Approximate values from a learned model for possibly hypothetical materials.

According to ML-HSE06+SOC, the Al$_{0.3125}$Ga$_{0.6875}$As$_{0.25}$Sb$_{0.75}$/Ga$_{0.0625}$In$_{0.9375}$As heterojunction (substrate: InP(001)) has an estimated first layer's gap of 1.03 eV.
According to ML-r²SCAN, CaCuAg$_{2}$In$_{4}$ (R$\bar{3}$m, no. 166) has an interband ε2 (0.75 eV) of 54.
According to ML-r²SCAN, La$_{3}$AuAl$_{8}$ (R3m, no. 160) has an interband ε2 (5 eV) of 7.30.
According to ML-r2SCAN+rVV10, Ca$_{14}$Sn$_{3}$P$_{12}$ (F$\bar{4}$3m, no. 216) has a density of 2.85 g/cm³.
According to ML-r2SCAN+rVV10, Ba$_{7}$As$_{3}$ (P6$_{3}$mc, no. 186) has a resistivity times mean free path along worst axis of 230 ×10⁻¹⁶ Ω m².
At the ML-PBEsol+U level, CoF4 (Fdd2) shows an elastic constant (C12) of 24 GPa.
At the ML-HSE06 level, MgSiF$_{6}$ (C2/c, no. 15) shows a birefringence of 0.002.
According to ML-r²SCAN, ordered Hf$_{0.4}$Zr$_{0.6}$Ge (R$\bar{3}$m, no. 166) has a least unscreened plasma energy over polarisations of 2.54 eV.
According to ML-r²SCAN, TmMg$_{14}$TiAl$_{13}$ (I$\bar{4}$m2, no. 119) has a Poisson ratio of 0.268.
At the ML-r²SCAN level, Gd3V30Ag2Sn30 (P6/mmm) shows a wavelength (dip in reflectance) of 466 nm.
According to ML-r2SCAN with HSE06's shift, amorphous Sb45Sn39P16 oxide (remark: a learned potential made the glass; this method failed a lab check) has a refractive index at 633 nm of 1.949.
According to ML-r²SCAN, Cs$_{4}$KNp$_{3}$O$_{12}$ (Immm, no. 71) has a distance to the next valence band of its spin of 0.272 eV.